Machine-learning estimates, not calculations

{"compound": "trigonal HfS2 (0001) on a cubic MgSe2 (110) substrate", "method": "surrogate r2SCAN+rVV10", "separation work [J m⁻²]": 0.24}